All values below are estimates from a machine-learned model of what the named method would give, not calculations or measurements. Some random noise has been added.

Checked the ML-DFT-r2SCAN segregation energy per atom (most stable interface position minus a position inside the semiconductor) for substitutional tellurium on the Si site at the interface between YGa6 and SiGe(100) (remark: an idealized interface) and got -1.3 eV.
In this work, the dopant segregation energy (positive if the dopant prefers the semiconductor interior to every interface site) for aluminum on a host lattice site at the interface between La5Si3 and SiGe(100) (remark: an idealized interface) at the ML-DFT-r2SCAN level is -1.12 eV.
For the segregation energy (minimum dopant energy over interface sites minus its energy within the semiconductor) of an interface between ZrSi and Si(110) containing the sodium interstitial (remark: an idealized interface), ML-DFT-r2SCAN yields about -0.3 eV.
Estimated segregation energy (best interface site versus semiconductor bulk, negative values favour pile-up) for one chromium atom in an interstitial position at the junction of Pt7Cu (relaxed from COD 9017665) and Si(110) (remark: an idealized interface) (ML-DFT-r2SCAN): about -1.2 eV.
For the binding energy (positive if they attract) (between neutral defects) of a defect pair of a Fe dopant on a Si site and a vanadium dopant on a Ge site in zinc-blende Si0.5Ge0.5 (an ordered alloy), ML-DFT-HSE06 yields 2.52 eV.
With the ML-DFT-HSE06 functional, the E_b for neutral pair from neutral constituents (positive means attraction) for Ru on Si's site next to interstitial Cr in diamond cubic Si (Fd-3m) works out to 1.6 eV.
In the ML-DFT-r2SCAN description of a substitutional nitrogen atom in the interfacial region of a-Zr0.8Sc0.2O1.9/Ge(100) (remark: an idealized interface; a learned potential made the glass), the segregation energy per atom (most stable interface position minus a position inside the semiconductor) is about -1.02 eV.
The table lists the ML-r2SCAN+rVV10 impurity-modified work of separation for Cu(111) on tugarinovite-structured MoO2(010) with phosphorus at an areal density of 7.4 nm^-2 trapped beneath the film (remark: this method has passed no lab check, and failed one on pairs that react) as 0.9 J/m2.
Based on ML-DFT-HSE06, the binding energy (positive if they attract) (between neutral defects) for a vacancy on the B sublattice paired with N at an interstitial site in cubic boron arsenide is estimated at 2.96 eV.
Applied to an interface between WSi2 and SiGe(110) containing substitutional phosphorus (remark: an idealized interface), ML-DFT-r2SCAN gives the interfacial segregation energy as about -0.87 eV.
The ML-DFT-r2SCAN number for the relaxed work of separation of TaN(10-11) (ε-TaN type) coated with Ag(111), with titanium at 11.4 atoms per nm² at the boundary (remark: not checked against measurements) is 2.3 J/m2.
The ML-DFT-r2SCAN data give the best-site segregation energy (interface minus semiconductor interior) for interstitial oxygen where a-Al2Si2O7 meets Ge(100) (remark: an idealized interface; a learned potential made the glass) as -0.9 eV.
For a complex of interstitial Na and interstitial Al in magnesium monoxide, the pairing energy (neutral defects, isolated defects minus complex) at the ML-DFT-HSE06 level of theory is about 1.2 eV.
